Calculated results with some random noise added

According to approximate HSE06, the Mg–Sn complex (Mg_Hf–Sn_Hf) in monoclinic HfO2 (space group P21/c) (remark: the host may rearrange around Mg_Hf–Sn_Hf(+2); the host may rearrange around Mg_Hf–Sn_Hf(+1); a lower state of Mg_Hf–Sn_Hf(+1) may be missing) has a charge-state transition level (+2/+1) referenced to the VBM of 0.51 eV.
At the approximate HSE06 level, the Li–vacancy complex (Li_Zn–V_O) in Ga1 In1 O4 Zn1 (space group P2/m) (an ordered alloy) shows a complex binding energy (energy released on pairing) for (Li_Zn–V_O)^-1 formed from Li_Zn^-1 + V_O^0 of -0.12 eV.
At the approximate HSE06 level, the Be–Si complex (Be_B–Si_As) in cubic BAs (space group F-43m) shows a charge-state transition level (-1/-2) referenced to the VBM of 1.26 eV.
At the approximate HSE06 level, the Mg–C complex (Mg_Si–C_i) in 4H-SiC (remark: Mg_Si–C_i can rearrange into a lower defect) shows a complex binding energy (energy released on pairing) for (Mg_Si–C_i)^-1 formed from Mg_Si^-2 + C_i^+1 of 2.1 eV.
According to approximate HSE06, a N-vacancy complex (N_Si–V_Si) in Si-I has a charge-state transition level (0/-1) referenced to the VBM of 0.46 eV.
At the approximate HSE06 level, the Li–vacancy complex (Li_Ga–V_N) in wurtzite GaN (space group P63mc) shows a complex binding energy (energy released on pairing) for (Li_Ga–V_N)^+1 formed from Li_Ga^0 + V_N^+1 of 2.95 eV.
According to approximate HSE06, the Ge–vacancy complex (Ge_Zr–V_Zr) in monoclinic ZrO2 (space group P21/c) (remark: the host may rearrange around Ge_Zr–v_Zr(-2); the host may rearrange around v_Zr(-2); v_Zr can rearrange into a lower defect) has a complex binding energy (energy released on pairing) for (Ge_Zr–V_Zr)^-2 formed from Ge_Zr^0 + V_Zr^-2 of 1.44 eV.
According to approximate HSE06, the Y–Zr complex (Y_Al–Zr_Al) in α-Al2O3 (space group R-3c) has a charge-state transition level (+1/0) referenced to the VBM of 6.45 eV.
At the approximate r²SCAN level, O migration by the interstitial mechanism in Si3N4 (space group P63/m) (β-phase, charge 0) shows a migration barrier Em in the [0 0 1] direction of 1.15 eV.
At the approximate HSE06 level, Cl on Se's site next to O on Se's site in 2H-WSe2 (space group P63/mmc) shows a complex binding energy (energy released on pairing) for (Cl_Se–O_Se)^+1 formed from Cl_Se^+1 + O_Se^0 of 0.12 eV.
According to approximate HSE06, the vacancy–H complex (V_O–H_i) in Hf1 O4 Si1 (space group I41/amd) has a complex binding energy (energy released on pairing) for (V_O–H_i)^-2 formed from V_O^-1 + H_i^-1 of 0.87 eV.
According to approximate r²SCAN, migration of the Sn_Zr–V_Zr pair in rock-salt ZrN has a barrier to long-range migration in three dimensions of 3.91 eV.
According to approximate HSE06, the Ga–Zn complex (Ga_Sb–Zn_Ga) in GaSb-I has a charge-state transition level (-1/-2) referenced to the VBM of 0.75 eV.
According to approximate r²SCAN, Ga migration by the vacancy mechanism in TiC (space group Fm-3m) (rock-salt, on Ti's site, paired with a vacancy of Ti) (remark: The search reached its limit of time before it had tried every likely hop, so a lower path is likelier than usual; In r2SCAN the search met a form with two or more host atoms on other elements' sites, 3.9 eV under the path's top; The C atoms round a vacancy of Ti can bond to each other in many ways, of which a search meets only some) has a barrier to long-range migration in three dimensions of 7 eV.
According to approximate HSE06, the Cu–Si complex (Cu_Ga–Si_Ga) in zinc-blende GaAs has a complex binding energy (energy released on pairing) for (Cu_Ga–Si_Ga)^-1 formed from Cu_Ga^-2 + Si_Ga^+1 of 0.86 eV.
At the approximate HSE06 level, the Na–vacancy complex (Na_Cd–V_Cd) in zinc-blende CdTe shows a complex binding energy (energy released on pairing) for Fermi energy at the valence band edge of 0.67 eV.
At the approximate HSE06 level, the Te–vacancy complex (Te_As–V_In) in CuAu-I ordered InGaAs2 (an ordered alloy) (remark: v_In can rearrange into a lower defect) shows a complex binding energy (energy released on pairing) for (Te_As–V_In)^0 formed from Te_As^+1 + V_In^-1 of 0.82 eV.
According to approximate HSE06, the Fe–Si complex (Fe_Ga–Si_Ga) in beta-Ga2O3 (space group C2/m) has a complex binding energy (energy released on pairing) for (Fe_Ga–Si_Ga)^+2 formed from Fe_Ga^+1 + Si_Ga^+1 of -0.15 eV.
At the approximate HSE06 level, the Hf–N complex (Hf_La–N_O) in hexagonal La2O3 (space group P-3m1) shows a charge-state transition level (+3/0) referenced to the VBM of 2.36 eV.
According to approximate HSE06, Sn on In's site next to a vacancy of In in bixbyite In2O3 (space group Ia-3) has a complex binding energy (energy released on pairing) for Fermi energy at the conduction band edge of 1.11 eV.
At the approximate r²SCAN level, Cu migration by the interstitial mechanism in SiGe (space group F-43m) (ordered zinc-blende, charge 0, unpaired electrons: 1) (remark: At the lowest form or the saddle a carrier is only weakly bound, and spreads over much of the supercell; The lowest form's or the saddle's largest moves, in the smaller cell and then in HSE06, add up to over 0.8 Å, so HSE06's value is less sure) shows a barrier to long-range migration in three dimensions of 0.36 eV.
At the approximate HSE06 level, the C–S complex (C_B–S_N) in B1 N1 (space group F-43m) (remark: C_B–S_N(0) can rearrange into a lower defect; C_B–S_N can rearrange into a lower defect) shows a charge-state transition level (+1/0) referenced to the VBM of 3.72 eV.
According to approximate HSE06, the O–O complex (O_F–O_F) in Ca1 F2 (space group Fm-3m) has a complex binding energy (energy released on pairing) for neutral defects of 1.58 eV.
According to approximate r²SCAN, Au_i diffusion in rhombohedral YOF (q=+1) has a ΔEm for migration in the (0 0 1) plane of 1.55 eV.
According to approximate HSE06, Ga on Si's site next to interstitial H in alpha-quartz SiO2 (space group P3221) has a charge-state transition level (0/-2) referenced to the VBM of 6.57 eV.
According to approximate HSE06, the Sc–Ti complex (Sc_Mg–Ti_Mg) in Mg1 O1 (space group Fm-3m) has a complex binding energy (energy released on pairing) for (Sc_Mg–Ti_Mg)^+3 formed from Sc_Mg^+1 + Ti_Mg^+2 of -0.72 eV.
According to approximate HSE06, Si on Al's site next to a vacancy of N in wurtzite AlN (space group P63mc) has a complex binding energy (energy released on pairing) for (Si_Al–V_N)^+2 formed from Si_Al^+1 + V_N^+1 of -0.7 eV.
At the approximate HSE06 level, the Si–vacancy complex (Si_Ga–V_Ga) in 3C-GaP (remark: Si_Ga–v_Ga can rearrange into a lower defect; v_Ga can rearrange into a lower defect) shows a complex binding energy (energy released on pairing) for Fermi energy at mid-gap of 1.35 eV.
According to approximate HSE06, the Li–Li complex (Li_Be–Li_Be) in bromellite (BeO) has a charge-state transition level (-1/-2) referenced to the VBM of 1.99 eV.
At the approximate HSE06 level, the Ti–vacancy complex (Ti_Mo–V_Mo) in molybdenite (MoS2) (space group P63/mmc) shows a complex binding energy (energy released on pairing) for (Ti_Mo–V_Mo)^-1 formed from Ti_Mo^-1 + V_Mo^0 of 0.79 eV.
At the approximate r²SCAN level, Ar_i diffusion in tetragonal SrTiO3 (q=0) shows a ΔEm for migration in the (1 -1 0) plane of 0.71 eV.
At the approximate HSE06 level, the Mg–Y complex (Mg_Ti–Y_Ti) in anatase TiO2 (remark: the host may rearrange around Mg_Ti–Y_Ti(0)) shows a complex binding energy (energy released on pairing) for neutral defects of 1.05 eV.